Values estimated by a neural network:

Within ML-r²SCAN, non-crystalline Si$_{19.7}$Sr$_{17.5}$Al$_{6.6}$O$_{35.5}$N$_{20.8}$ (remark: a learned potential made the glass) is found to have an estimated band gap (tail states included) of 2.90 eV.

Within ML-HSE06, non-crystalline Se-As-Ge (25 at.% As and 14 at.% Ge, balance Se) (remark: a learned potential made the glass) is found to have an estimated E$_{gap}$ (excl. tail states) of 2.30 eV.

Within ML-r2SCAN+D3, non-crystalline Se-As-Te-Ge (39 at.% As, 12 at.% Te and 2 at.% Ge, balance Se) (remark: a learned potential made the glass) is found to have an estimated E$_{gap}$ (excl. tail states) of 1.51 eV.

Within ML-HSE06, non-crystalline Si$_{25.2}$Y$_{9.3}$Al$_{4.3}$O$_{42.3}$N$_{19}$ (remark: a learned potential made the glass) is found to have an estimated band gap (tail states included) of 4.58 eV.

Within ML-HSE06, non-crystalline Si-Al-La-O (cation ratio Si:Al:La = 89:9:2) (remark: a learned potential made the glass) is found to have an estimated band gap (tail states included) of 6.14 eV.

amorphous Ge13Si8Te79 was studied in ML-HSE06 (remark: a learned potential made the glass), where its estimated E$_{gap}$ (excl. tail states) equals 1.32 eV.

non-crystalline lanthanum magnesium tellurium oxide (La$_{0.51}$Mg$_{0.25}$Te$_{0.24}$O$_{1.495}$) was studied in ML-HSE06 (remark: a learned potential made the glass), where its estimated band gap (tail states included) equals 4.21 eV.

non-crystalline Ti$_{16.1}$Si$_{13.3}$Ta$_{5.6}$O$_{50.1}$N$_{15}$ was studied in ML-HSE06 (remark: a learned potential made the glass), where its estimated band gap (tail states included) equals 3.16 eV.

amorphous As13Si5Se82 was studied in ML-r2SCAN+D3 (remark: a learned potential made the glass), where its estimated E$_{gap}$ (excl. tail states) equals 1.67 eV.

Within ML-HSE06, non-crystalline Si$_{23.2}$Ta$_{10.4}$O$_{53.7}$N$_{12.6}$ (remark: a learned potential made the glass) is found to have an estimated band gap (tail states included) of 3.60 eV.

amorphous yttrium silicon oxynitride (Y₀.₆₁Si₀.₃₉O₀.₈₈₃N₀.₅₄₁) was studied in ML-r²SCAN (remark: a learned potential made the glass), where its estimated band gap (tail states included) equals 3.22 eV.

non-crystalline lanthanum aluminum silicon titanium oxide (La$_{0.42}$Al$_{0.4}$Si$_{0.11}$Ti$_{0.07}$O$_{1.59}$) was studied in ML-r²SCAN (remark: a learned potential made the glass), where its estimated band gap (tail states included) equals 3.83 eV.

Within ML-HSE06, amorphous Ge36Se39Te25 (remark: a learned potential made the glass) is found to have an estimated E$_{gap}$ (excl. tail states) of 1.63 eV.

Within ML-r²SCAN, non-crystalline Si$_{13.3}$Ti$_{11.1}$Sc$_{8.9}$Ta$_{3.7}$O$_{46.7}$N$_{16.4}$ (remark: a learned potential made the glass) is found to have an estimated band gap (tail states included) of 2.35 eV.

non-crystalline Al-doped Ga$_2$O$_3$ (24 cation % Al) was studied in ML-r²SCAN (remark: a learned potential made the glass), where its estimated band gap (tail states included) equals 3.29 eV.

non-crystalline Te-As-Ge (35 at.% As and 14 at.% Ge, balance Te) was studied in ML-HSE06 (remark: a learned potential made the glass), where its estimated E$_{gap}$ (excl. tail states) equals 1.40 eV.

Within ML-HSE06, non-crystalline silicon yttrium aluminum titanium oxide (Si$_{0.54}$Y$_{0.21}$Al$_{0.18}$Ti$_{0.07}$O$_{1.805}$) (remark: a learned potential made the glass) is found to have an estimated band gap (tail states included) of 4.86 eV.

Within ML-HSE06, non-crystalline S-Sb (42 at.% Sb, balance S) (remark: a learned potential made the glass) is found to have an estimated E$_{gap}$ (excl. tail states) of 2.24 eV.

Within ML-r²SCAN, non-crystalline Si$_{25.3}$Ti$_{10.4}$O$_{50.2}$N$_{14.1}$ (remark: a learned potential made the glass) is found to have an estimated band gap (tail states included) of 2.12 eV.

non-crystalline Te-Ga (42 at.% Ga, balance Te) was studied in ML-HSE06 (remark: a learned potential made the glass), where its estimated E$_{gap}$ (excl. tail states) equals 1.75 eV.

Within ML-r2SCAN+D3, non-crystalline As-Te-Ge-O (29 at.% Te, 26 at.% Ge and 9 at.% O, balance As) (remark: a learned potential made the glass) is found to have an estimated E$_{gap}$ (excl. tail states) of 1.16 eV.

non-crystalline scandium strontium silicon oxide (Sc$_{0.67}$Sr$_{0.17}$Si$_{0.16}$O$_{1.495}$) was studied in ML-r²SCAN (remark: a learned potential made the glass), where its estimated band gap (tail states included) equals 4.14 eV.

Within ML-HSE06, amorphous Sb18Ge9S36Te37 (remark: a learned potential made the glass) is found to have an estimated E$_{gap}$ (excl. tail states) of 1.65 eV.

Within ML-r²SCAN, non-crystalline aluminum tantalum lanthanum oxide (Al$_{0.46}$Ta$_{0.29}$La$_{0.25}$O$_{1.79}$) (remark: a learned potential made the glass) is found to have an estimated band gap (tail states included) of 4.08 eV.